Estimates, from a fitted model

# ML-estimated bulk modulus [GPa]; ML-estimated hardness [HV]
Co2P2C6O9: 21.4, 454
Sn$_{0.1}$Pt$_{0.9}$: 255, 207
AsBaFSr: 40.2, 281
RbSr$_2$Nb$_3$Se$_{10}$: 32.1, 213
Mn$_2$Ru$_2$O$_7$: 204, 1270
O$_6$Si$_2$SrZn: 99, 792
O$_{0.08}$Si$_{0.92}$: 89, 913
HO$_2$Yb: 110, 717
BaSb$_2$S$_6$: 26.7, 140
Y$_6$Ga$_4$Fe$_5$Ni$_{21}$: 137, 637
In$_2$WO$_4$(TeO$_3$)$_2$: 75, 452
Hg$_{0.56}$Mn$_{0.44}$Te: 34.8, 76
Na2GaTl: 28.2, 106
ordered Sr$_{0.4}$Ca$_{0.6}$Te: 38.9, 156
Mo$_2$C$_3$: 352, 2471
ordered S$_{0.5}$Se$_{0.5}$Sn (#160): 37.2, 74